Surrogate-model predictions.

the (112) tetragonal Cu3Hg3Be3Al2BTe12 surface (I-4) (from the bulk band edges) was studied in ML-HSE06, where its valence band maximum below the vacuum level equals 5.37 eV. Within ML-HSE06, the (011) orthorhombic LuZr2Pt3Sn2Bi surface (Imm2) (from the bulk band edges) is found to have a valence band maximum below the vacuum level of 4.17 eV. the (012) triclinic BaAuSe2F surface (P-1) (from the bulk band edges) was studied in ML-HSE06, where its valence band maximum below the vacuum level equals 5.70 eV. Within ML-HSE06, the (010) orthorhombic Ca2CdS5 surface (P21212) (from the bulk band edges) is found to have a valence band maximum below the vacuum level of 6.09 eV. Within ML-r²SCAN, the (100) surface of Ra2CeTaO6 (C2/m) (from the bulk band edges) is found to have a valence band maximum below the vacuum level of 1.92 eV. Within ML-r²SCAN, the (100) monoclinic LiAg2VO4 surface (P21/c) (from the bulk band edges) is found to have a valence band maximum below the vacuum level of 5.79 eV. A (110) slab of tetragonal Ag2CdI4 (silver cadmium iodide) (I-4) (from the bulk band edges) was studied in ML-r²SCAN+rVV10, where its valence band maximum below the vacuum level equals 6.38 eV. Within ML-r²SCAN, the (101) surface of Ba9Na14Mg3O19 (I4/mmm) (from the bulk band edges) is found to have a valence band maximum below the vacuum level of 3.02 eV.